Surrogate-model predictions

formula; theory; work of separation per unit area [J m⁻²]
SrS(100)/ZrCoBi(110) interface; ML-predicted r2SCAN+rVV10; 0.89